Neural-network predictions.

## film of Ba3Sr on a-HfO2, with 4.5 O/nm² at the interface
ML-r²SCAN results
remark: a learned potential made the glass; this method failed a lab check
effective work function: 3.33 eV

## Co3Rh4 (R-3), (10-10) surface
ML-r²SCAN+rVV10 results
surface energy: 2.65 J/m2

## triclinic C17H26N2O9 (P1)
ML-r²SCAN results
remark: without LO-TO splitting
top optical phonon: 3318 cm-1

## orthorhombic Ni7Si4 (Imm2), (100) surface
ML-r²SCAN results
work function: 4.94 eV